- Ag3NiCo2Al2La3 (space group Pmmm): ML-DFT (r2SCAN) predicted VBM–CBM gap 0.00 eV
- Fe5ZrC6 (space group C2/m): ML-DFT (r2SCAN) shear modulus 116 GPa
- Co82B13Mo5 glass: ML-DFT (r2SCAN) (remark: a learned potential made the glass) dens. 8.70 g/cm3
- Sn2PaNa3S6 (space group C2/m): ML-DFT (r2SCAN) hole effective mass 0.82 m_e
- (0001) Cu8ZrZn3 surface (space group P3m1): an ML model of the study of adsorption in HSE06 (starting from r2SCAN's structures) adsorption energy E_ads of OH calculated with the HSE06 hybrid functional -0.44 eV
- amorphous ZrO2–SiO2–La2O3–HfO2 (35 mol% ZrO2, 35 mol% SiO2, 13 mol% La2O3, 16.9 mol% HfO2): ML-r2SCAN+rVV10 (remark: a learned potential made the glass) dens. 5.36 g/cm3
- (1 1 0) Al4ZrHf surface (space group F-43m): ML-RPBE E_ads(N) from RPBE -1.75 eV
- (1 0 3) Sc2NiS4 surface (space group Imma): ML-r2SCAN+rVV10 VBM depth below vacuum 5.65 eV
- (1 0 0) SnLa3Si surface (space group Cmmm): ML-DFT (r2SCAN) WF 2.63 eV
- amorphous Si60Al40 oxynitride with 50% N: ML-r2SCAN+rVV10 (remark: a learned potential made the glass) dens. 2.93 g/cm3
- (1 1 -1) KHSO5·H2O surface (space group C2/c), from the bulk band edges: ML-DFT (r2SCAN) VBM depth below vacuum 7.53 eV
- Rb2CaCl4 (space group I4/mmm): ML-r2SCAN+rVV10 predicted VBM–CBM gap 5.65 eV
- SrZr0.25Hf0.75O3/LaScO3 on Sr0.5Pb0.5HfO3(001): an ML model of a dielectric-dependent hybrid + spin-orbit coupling (remark: this method failed a lab check) conduction band offset (second layer relative to the first layer) 0.38 eV
- Mo4Co3Ru (space group Pmmm): ML-DFT (r2SCAN) predicted VBM–CBM gap 0.00 eV
- (1 3 1) Sn4Ni3 surface (space group C2/m): ML-DFT (r2SCAN) WF 4.44 eV
- amorphous Fe50Hf30Al20 oxide: ML-DFT (r2SCAN) (remark: a learned potential made the glass) static dielectric constant 15.2